Surrogate-model predictions (not simulated directly)

At the ML-r²SCAN+rVV10 level, C4H12ZnO10 [P-1, triclinic] shows a CBM effective mass of 5.7 mₑ.